Learned estimates of DFT results (not simulated directly):

With ML-r²SCAN, we obtain for Nb3Mo3CN2 (P21/m) a Poisson coefficient of 0.27. Calculations on ScAuSe3 (P-1) with ML-r2SCAN+rVV10 yield a Poisson coefficient of 0.30. Calculations on Mg2Cu2Si (Cmmm) with ML-r²SCAN yield a Poisson coefficient of 0.30. With ML-r²SCAN, we obtain for Co10CuRu12Au (P4mm) a Poisson coefficient of 0.29. Calculations on HfGeF6 (Fm-3m) with ML-r²SCAN yield a Poisson coefficient of 0.38. Calculations on Mg2MnAl2Co6B2 (Fm-3m) with ML-r²SCAN yield a Poisson coefficient of 0.23. With ML-r2SCAN+rVV10, we obtain for BaWAtSb2 (P4/nmm) a Poisson coefficient of 0.28. With ML-r2SCAN+rVV10, we obtain for Sn10H18CoN2O8 (P21/c) a Poisson coefficient of 0.28.